Machine-learning estimates, not calculations

| crystal | theory | ideal work of separation [J/m2] |
|---|---|---|
| Cmcm YBO3(100) on P-4m2 HgCdTe2(112) [zincblende (110)] | estimated r2SCAN+rVV10 | 0.7 |